Surrogate-model predictions

Q: What does ML-HSE06 give for a single C atom replacing S in the first coordination shell of a single As atom replacing S in bulk 2H-MoS2?
A: The complex binding energy with E_F at the valence band's top is 0.88 eV.

Task: estimate the surrogate HSE06 result for Al on Si's site next to Re on Si's site in α-quartz SiO2 (P3221).
Answer: energy gain upon Al_Si(-1) + Re_Si(-1) → Al_Si–Re_Si(-2) -0.78 eV

Task: estimate the ML-predicted HSE06 result for one Li atom in place of a host Ga atom paired with the O_i defect at nearest-neighbour distance in beta-Ga2O3 (C2/m) (remark: shallow levels aren't counted).
Answer: -2/-4 transition level relative to the CBM (downward) 0.08 eV

Task: estimate the surrogate r2SCAN result for tellurium migration by the vacancy mechanism in ZnO (P63mc) (wurtzite, on O's site, paired with a vacancy of O, charge +2).
Answer: migration barrier 2.08 eV

Q: What does estimated HSE06 give for a complex of Mg in place of one Si atom and N substituting for O in HfSiO4 (I41/amd)?
A: The binding energy with the Fermi level at the conduction band's bottom is -1.54 eV.

Task: estimate the ML-HSE06 result for niobium substituting for carbon beside fluorine in place of one carbon atom in cubic diamond (C).
Answer: energy released by the reaction F_C(-2) + Nb_C(0) → F_C–Nb_C(-2) 6.49 eV

Task: estimate the surrogate HSE06 result for vacancy-mediated N diffusion in CdTe (F-43m) (zinc-blende, on Te's site, paired with a vacancy of Te, charge +1).
Answer: migration barrier 1.52 eV

Q: What does surrogate HSE06 give for Nb at a Zr site paired with interstitial Li in zircon-type ZrSiO4 (remark: shallow levels aren't counted)?
A: The +1/0 charge-state transition energy above the VBM is 4.9 eV.

Task: estimate the ML-estimated HSE06 result for Cd at a Zr site next to a F_i interstitial in monoclinic ZrO2.
Answer: binding energy (positive if they attract) (Cd_Zr(-1) + F_i(0) → Cd_Zr–F_i(-1)) 1.35 eV

Task: estimate the ML-predicted HSE06 result for one Ge atom in place of a host Si atom and the Sc_Si substitutional defect on neighbouring sites in β-Si3N4.
Answer: Fermi-level-dependent binding energy at the valence band's top 0.06 eV

Q: What does ML-predicted HSE06 give for interstitial F next to interstitial N in SiGe, ordered as zinc blende (the real alloy is random) (remark: shallow levels aren't counted)?
A: The ε(0/-2) − E_V is 0.98 eV.

Q: What does ML-HSE06 give for a Mg_Hf substitution beside Lu at a Hf site in monoclinic HfO2 (P21/c) (remark: shallow levels aren't counted)?
A: The transition level above valence band (0/-1) is 0.94 eV.